Learned estimates of DFT results for known or invented materials (not calculations):

Cs<sub>2</sub>K<sub>4</sub>Ti<sub>3</sub>Ni<sub>3</sub>O<sub>12</sub> (Pca2<sub>1</sub>); ML-HSE06 hybrid DFT; static dielectric constant κ: 10
NbWO<sub>4</sub> (Imm2); ML-r²SCAN+U and HSE06; static dielectric constant κ: 24